Formula & Space group & Method & Static k value \\
\hline
monoclinic La$_2$Mo$_2$O$_9$ (lanthanum molybdenum oxide) & #14 & ML-r2SCAN+U & 21 \\
Na2AlO(BO3) & P21/c & ML-r2SCAN and HSE06 & 5.6 \\